Cr8InCu3S16 (#160)
functional: ML-r²SCAN
vibrational free energy (100 K): 42 meV/atom

CaMnTeO6 (P312)
functional: ML-r2SCAN+U
vibrational free energy (100 K): 75 meV/atom

Ag3BiSe4 (#121)
functional: ML-r²SCAN
vibrational free energy (100 K): 7 meV/atom

ScAuBaSe2S (#63)
functional: ML-r²SCAN
vibrational free energy (100 K): 18 meV/atom

Co2BPSe6 (#2)
functional: ML-r²SCAN
vibrational free energy (100 K): 37 meV/atom

Gd4Ge8AsP3Se18S6 (P-1)
functional: ML-r2SCAN+rVV10
vibrational free energy (100 K): 25 meV/atom

NaCl-type potassium iodide
functional: ML-r2SCAN+rVV10
vibrational free energy (100 K): 3 meV/atom

ZnBe2Li3As3 (#156)
functional: ML-r²SCAN
vibrational free energy (100 K): 46 meV/atom

Cs3NdAs2S8 (C2/c)
functional: ML-r2SCAN+rVV10
vibrational free energy (100 K): 25 meV/atom

ordered BaCd0.5Zn0.5OS (#156)
functional: ML-r²SCAN
vibrational free energy (100 K): 31 meV/atom

Sc2YGe3O9 (#2)
functional: ML-r²SCAN
vibrational free energy (100 K): 66 meV/atom

Mn3SnO8 (P63mc)
functional: ML-r2SCAN+U
vibrational free energy (100 K): 80 meV/atom

CaGaO(BO3) (Ccc2)
functional: ML-r²SCAN
vibrational free energy (100 K): 87 meV/atom

CaSi4C4 (R-3m)
functional: ML-r²SCAN
vibrational free energy (100 K): 95 meV/atom

CoBa2SbO6 (#12)
functional: ML-r2SCAN+U
vibrational free energy (100 K): 53 meV/atom

HgCeF6 (#148)
functional: ML-r²SCAN
vibrational free energy (100 K): 32 meV/atom

RhMnF5 (#15)
functional: ML-r2SCAN+U
vibrational free energy (100 K): 49 meV/atom

PtPdNi2O6 (#62)
functional: ML-r2SCAN+U
vibrational free energy (100 K): 69 meV/atom

AgZn2AsSe4 (I-42m)
functional: ML-r²SCAN
vibrational free energy (100 K): 17 meV/atom

KTaP2O8 (#12)
functional: ML-r²SCAN
vibrational free energy (100 K): 85 meV/atom

TmPuO4Li (#2)
functional: ML-r²SCAN
vibrational free energy (100 K): 58 meV/atom

VCuRb2S4 (#70)
functional: ML-r2SCAN+rVV10
vibrational free energy (100 K): 30 meV/atom

Pt2RhP6 (#61)
functional: ML-r²SCAN
vibrational free energy (100 K): 52 meV/atom

SnCa3O (#221)
functional: ML-r²SCAN
vibrational free energy (100 K): 33 meV/atom